None of the values below was calculated or measured; each is a machine-learned estimate of what the named method would yield. Some random noise has been added.

For reference, the ML-r²SCAN minimum segregation energy (interface minus semiconductor interior, at the most favourable site) for S on a host lattice site at the interface of Si(111) with an overlayer of IrGe (remark: an idealized interface) is -1.6 eV.
System: a film of Mo(110) on YF3(010) (β-YF3 type) with F at a coverage of 0.42 ML at the interface (remark: not checked against measurements); functional: ML-r²SCAN; separation energy per unit area (after relaxation, impurity kept on the side that minimizes the energy): 0.3 J m-2.
With the ML-HSE06 functional, the binding energy (positive if they attract) (between neutral defects) for interstitial Al next to interstitial H in diamond-cubic Ge (Fd-3m) works out to 1.7 eV.
Checked the ML-r²SCAN interface segregation energy (referenced to the dopant inside the semiconductor, negative if the best interface site attracts it) for one Ge atom in place of a host Si atom at the boundary between Si(111) and a film of TiCu2Al (remark: an idealized interface) and got 0.09 eV.
